Estimates for ideal, clean interfaces

Within ML-estimated r2SCAN+rVV10, Pm-3n V3Sn(100) on Im-3m W(100) is found to have a work per unit area to separate the interface into two free surfaces of 5.66 J m-2.

Within ML-estimated r2SCAN+rVV10, the YMg (100)/FeP2 (101) interface (remark: this method failed a lab check: work of separation) is found to have a work per unit area to separate the interface into two free surfaces of 3.45 J m-2.

the Mo2C (101)/Cr (110) interface was studied in ML-estimated r2SCAN+rVV10, where its work per unit area to separate the interface into two free surfaces equals 4.2 J m-2.

Within ML-estimated r2SCAN+rVV10, C2/m Pt3Si(11-1) on P4/nmm ThOTe(001) (remark: this method failed a lab check: work of separation) is found to have a work per unit area to separate the interface into two free surfaces of 1.15 J m-2.

the CaAgAs (10-10)/Cs2Se3 (110) interface was studied in ML-estimated r2SCAN+rVV10, where its work per unit area to separate the interface into two free surfaces equals 0.87 J m-2.

Within ML-estimated r2SCAN+rVV10, the Zr (10-10)/PrMg2 (100) interface is found to have a work per unit area to separate the interface into two free surfaces of 2.35 J m-2.

Within ML-estimated r2SCAN+rVV10, the TaO2 (100)/ZrH2 (101) interface is found to have a work per unit area to separate the interface into two free surfaces of 1.62 J m-2.

I4/mcm Fe2B(001) on Pnma MoGe2(101) was studied in ML-estimated r2SCAN+rVV10, where its work per unit area to separate the interface into two free surfaces equals 3.75 J m-2.

Cr (110) on top of Al2SiO5 (101) (andalusite type) was studied in ML-estimated r2SCAN+rVV10 (remark: this method failed a lab check: a work of adhesion's change between two substrates), where its reversible work per unit area to separate the interface into two free surfaces equals 1.63 J m-2.

Fm-3m Mg2Si(111) on R-3 ZnTiO3(0001) was studied in ML-estimated r2SCAN+rVV10, where its work per unit area to separate the interface into two free surfaces equals 1.59 J m-2.

the Fe (111)/B6As (0001) interface was studied in ML-estimated r2SCAN+rVV10 (remark: this method failed a lab check: work of separation), where its work per unit area to separate the interface into two free surfaces equals 3.35 J m-2.

Within ML-estimated r2SCAN+rVV10, the Cu (110)/Pt (111) interface is found to have a work per unit area to separate the interface into two free surfaces of 4.03 J m-2.

Within ML-estimated r2SCAN+rVV10, the PdAs2 (100)/PtCoO2 (0001) interface is found to have a work per unit area to separate the interface into two free surfaces of 4.01 J m-2.

Within ML-estimated r2SCAN+rVV10, Al (111) on top of N-terminated TaN (10−12) (tungsten carbide structure) (remark: this method has passed no lab check, and failed one on pairs that react) is found to have a reversible work per unit area to separate the interface into two free surfaces of 2.53 J m-2.

Within ML-estimated r2SCAN+rVV10, the NiSi (001)/PtCoO2 (01-12) interface is found to have a work per unit area to separate the interface into two free surfaces of 2.51 J m-2.

the Ni3Si (111)/Al5C3N (0001) interface was studied in ML-estimated r2SCAN+rVV10 (remark: this method failed a lab check: work of separation), where its work per unit area to separate the interface into two free surfaces equals 1.85 J m-2.